Calculated results with some random noise added

monoclinic HfO2, Ti on Hf's site next to interstitial N | approximate HSE06 (remark: Ti_Hf–N_i can rearrange into a lower defect; N_i can rearrange into a lower defect) | pair binding energy (Ti_Hf(0) + N_i(-1) → Ti_Hf–N_i(-1)) 0.24 eV
4H-SiC, interstitial Hf carrying total charge +4 | approximate r2SCAN | migration barrier (within the (0 0 1) plane) 2.54 eV